Estimates, from a fitted model

Columns: ML-estimated volume per atom [Å³]; ML-estimated enthalpy of formation [eV/atom]; ML-estimated bulk modulus K [GPa]; ML-estimated melting point [K]
Ga2As4C6NO14: 16.1 -1.17 23.8 663
CsBH5Se6O3: 18.6 -0.74 14.2 532
C7H4Br3OCs (P-1, No. 2): 17.0 -0.26 9.6 535
SbIF6: 18.5 -1.94 12.8 449
Fe2P2H2PbO10: 10.9 -1.92 98 1109
RbGdW5O14: 13.3 -2.40 130 1642
CuSi14H12S2N6O2: 15.1 -0.47 25.7 803
Ba3InSe4I: 33 -1.84 32.6 1485
CrZnPC8O8: 16.0 -0.92 39.7 934
Ba3Nb8Tl3P5O35: 14.4 -2.75 75 1515
Eu7Au3: 34 -0.62 26.8 1067
Ta4Rh2Te: 17.6 -0.42 164 2016
ScH7C9S3: 12.7 -0.09 13.3 600
RbLu2Mn3S5: 23 -1.54 43.9 1726
Pd3W (P6_3/mmc, No. 194): 14.5 -0.08 235 1816
Ta3NiS6: 17.2 -1.13 95 1658
NaBHC2F3: 12.2 -1.66 16.1 501
NaH4C2S2P3: 16.7 -0.10 10.3 453
SrAgO2: 14.9 -1.68 93 1505
CuAs2C13O10: 16.5 -0.28 15.8 618
LaH3(CO2)3: 10.6 -1.57 41.7 734
Ag2Se4WO12: 14.3 -1.04 36.0 798
KBN3O9F5: 13.6 -0.96 12.0 345
SrAs2Se4: 27 -0.72 26.5 848